Compound	Functional	VBM of the film relative to the substrate [eV]
MgBr2(0001)/AlGaAs2(100) [zincblende (110)] heterojunction, lattice match 2	ML-r2SCAN+rVV10 with HSE06 band edges	-2.64
R-3 CaSnO3(01-12) on F-43m BP(111)A, fit 3	ML-r2SCAN+rVV10 with HSE06 band edges	-3.53
KZnF3(100)/La2Zr2O7(110) heterojunction	ML-r2SCAN+rVV10 with HSE06 band edges	-1.34
P42/nmc HgI2(001) on C2/c Nb2O5(100)	ML-r2SCAN+rVV10 with HSE06 band edges	2.28
Ba2OTe(001)/InP(111)B heterojunction	ML-r2SCAN+rVV10 with HSE06 band edges	-0.45
HfO2(010) [Pbca]/BaCO3(101) heterojunction	ML-r2SCAN+rVV10 with HSE06 band edges	0.00
P42/mnm TiO2(110) on Fm-3m PbSe(100)	ML-r2SCAN+rVV10 with HSE06 band edges	-3.11
SiGe(110)/In6S7(001) heterojunction	ML-r2SCAN+rVV10 with HSE06 band edges	0.32
CuScO2(10-10)/ScPtSb(110) heterojunction	ML-r2SCAN+rVV10 with HSE06 band edges	-2.32
cubic La2O3(110)/MgMoN2(10-10) heterojunction, lattice match 4	ML-r2SCAN+rVV10 with HSE06 band edges	-3.64
Fm-3m PbS(100) on Fm-3m Mg2Sn(110), fit 4	ML-r2SCAN+rVV10 with HSE06 band edges	-0.96
cubic HfO2(110)/CaZn2As2(0001) heterojunction	ML-r2SCAN+rVV10 with HSE06 band edges	-3.51